Estimates from a network trained on simulations (not calculations)

Calculations on HfGeTe9PtPb4 (space group P3, trigonal) with ML-r²SCAN yield a total infrared intensity of 4012 km/mol.
With ML-r2SCAN+U and HSE06, we obtain for VGa2SnO6 (space group P21) a total infrared intensity of 7536 km/mol.
Calculations on Mg3Ba9Se4S8 (space group P2_1, monoclinic) with ML-r2SCAN+rVV10 and r2SCAN yield a total infrared intensity of 6375 km/mol.
Calculations on MnPbF4 (space group P2_1/c, monoclinic) with ML-r2SCAN+U and HSE06 yield a total infrared intensity of 1783 km/mol.
Calculations on NaAlNiMoO6 (space group P21) with ML-r2SCAN+U and HSE06 yield a total infrared intensity of 8854 km/mol.
Calculations on strontium peroxide (space group I4/mcm, tetragonal) with ML-r2SCAN+rVV10 and r2SCAN yield a total infrared intensity of 818 km/mol.
With ML-r²SCAN, we obtain for MgIn2Se4 (space group C2/m, monoclinic) a total infrared intensity of 1915 km/mol.
Calculations on SnPtO4 (space group I4_1md, tetragonal) with ML-r²SCAN yield a total infrared intensity of 3729 km/mol.
With ML-r²SCAN, we obtain for ZnMo2O5 (space group P-1) a total infrared intensity of 8359 km/mol.
Calculations on FeLiBr3 (space group Pnma, orthorhombic) with ML-r2SCAN+U+rVV10 and HSE06 yield a total infrared intensity of 929 km/mol.
Calculations on BiZnSrS3 (space group P2_1/m, monoclinic) with ML-r2SCAN+rVV10 and r2SCAN yield a total infrared intensity of 2640 km/mol.
With ML-r²SCAN, we obtain for MoBa4S3O16 (space group Fmmm, orthorhombic) a total infrared intensity of 14929 km/mol.
Calculations on MgBr2·2H2O (space group C2/m) with ML-r²SCAN yield a total infrared intensity of 6588 km/mol.
Calculations on NbGa2O5 (space group Cmcm, orthorhombic) with ML-r2SCAN+U and HSE06 yield a total infrared intensity of 8250 km/mol.
With ML-r²SCAN, we obtain for Al2OSF2 (space group R-3m, rhombohedral) a total infrared intensity of 3166 km/mol.
With ML-r²SCAN, we obtain for GdCuO3 (space group Pbcm) a total infrared intensity of 2874 km/mol.